Crystal	Space group	Theory	net magnetic moment μ [μB/atom]
LaIn7CoCu3Rh	I-4m2	ML-r2SCAN meta-GGA	0.000